single-layer ZrS₂ supported on Nb(100) | ML-r²SCAN+rVV10 | work of adhesion W_adh for rigid separation 3.37 J/m^2
monolayer MoS2 on Ta(111) | ML-r²SCAN+rVV10 | work of adhesion W_adh for rigid separation 2.30 J/m^2
single-layer GeS supported on Os(0001) | ML-r²SCAN+rVV10 | work of adhesion W_adh for rigid separation 2.40 J/m^2
single-layer WS₂ supported on Cd(101̄0) | ML-r²SCAN+rVV10 | work of adhesion W_adh for rigid separation 0.40 J/m^2
monolayer phosphorene on Pd(111) | ML-r²SCAN+rVV10 | work of adhesion W_adh for rigid separation 2.81 J/m^2
monolayer PtS2 on Cu3Au(111) | ML-r²SCAN+rVV10 | work of adhesion W_adh for rigid separation 1.12 J/m^2
single-layer ZrNCl supported on ZrC(100) | ML-r²SCAN+rVV10 | work of adhesion W_adh for rigid separation 0.52 J/m^2
monolayer HfS2 on Cd(0001) | ML-r²SCAN+rVV10 | work of adhesion W_adh for rigid separation 0.52 J/m^2
single-layer SnO supported on VN(100) | ML-r²SCAN+rVV10 | work of adhesion W_adh for rigid separation 0.56 J/m^2
single-layer ZrNCl supported on ZrTe₂ | ML-r²SCAN+rVV10 | work of adhesion W_adh for rigid separation 0.21 J/m^2
single-layer PtS₂ supported on Zn(101̄0) | ML-r²SCAN+rVV10 | work of adhesion W_adh for rigid separation 0.51 J/m^2
monolayer SnO on PdBi2 | ML-r²SCAN+rVV10 | work of adhesion W_adh for rigid separation 0.25 J/m^2
single-layer ZrS₂ supported on Cu(110) | ML-r²SCAN+rVV10 | work of adhesion W_adh for rigid separation 1.32 J/m^2
monolayer antimonene on Os(0001) | ML-r²SCAN+rVV10 | work of adhesion W_adh for rigid separation 1.84 J/m^2
monolayer arsenene on VTe2 | ML-r²SCAN+rVV10 | work of adhesion W_adh for rigid separation 0.26 J/m^2
monolayer PbI2 on Pt3Sn(111) | ML-r²SCAN+rVV10 | work of adhesion W_adh for rigid separation 0.34 J/m^2
single-layer α-In₂Se₃ (tetrahedral In down) supported on W(110) | ML-r²SCAN+rVV10 | work of adhesion W_adh for rigid separation 5.14 J/m^2
single-layer PtSe₂ supported on RuAl(110) | ML-r²SCAN+rVV10 | work of adhesion W_adh for rigid separation 1.81 J/m^2
single-layer HfS₂ supported on Td-WTe₂ | ML-r²SCAN+rVV10 | work of adhesion W_adh for rigid separation 0.25 J/m^2
single-layer α-In₂Se₃ (octahedral In down) supported on TiC(100) | ML-r²SCAN+rVV10 | work of adhesion W_adh for rigid separation 0.57 J/m^2
single-layer WSi₂N₄ supported on Sn(101) | ML-r²SCAN+rVV10 | work of adhesion W_adh for rigid separation 0.29 J/m^2
single-layer antimonene supported on Re(101̄0) | ML-r²SCAN+rVV10 | work of adhesion W_adh for rigid separation 3.23 J/m^2
single-layer InSe supported on Cr(100) | ML-r²SCAN+rVV10 | work of adhesion W_adh for rigid separation 5.02 J/m^2
single-layer MoSi₂N₄ supported on NbSe₂ | ML-r²SCAN+rVV10 | work of adhesion W_adh for rigid separation 0.30 J/m^2
single-layer MoSi₂N₄ supported on RuO₂(110) | ML-r²SCAN+rVV10 | work of adhesion W_adh for rigid separation 0.39 J/m^2
single-layer α-In₂Se₃ (octahedral In down) supported on Pb(111) | ML-r²SCAN+rVV10 | work of adhesion W_adh for rigid separation 0.52 J/m^2
single-layer SnO supported on graphite | ML-r²SCAN+rVV10 | work of adhesion W_adh for rigid separation 0.22 J/m^2
single-layer α-In₂Se₃ (octahedral In down) supported on NiSi₂(111) | ML-r²SCAN+rVV10 | work of adhesion W_adh for rigid separation 0.80 J/m^2
monolayer SnO on Zn(10-10) | ML-r²SCAN+rVV10 | work of adhesion W_adh for rigid separation 0.36 J/m^2
monolayer PtTe2 on Au(111) | ML-r²SCAN+rVV10 | work of adhesion W_adh for rigid separation 0.94 J/m^2
monolayer HfSe2 on HfSiS | ML-r²SCAN+rVV10 | work of adhesion W_adh for rigid separation 0.27 J/m^2
single-layer ZrSe₂ supported on Sb(0001) | ML-r²SCAN+rVV10 | work of adhesion W_adh for rigid separation 0.27 J/m^2